| Formula | Functional | Interface energy [J/m²] |
|---|---|---|
| VIr/InGaP2 (001) interface | ML-r²SCAN | 0.72 |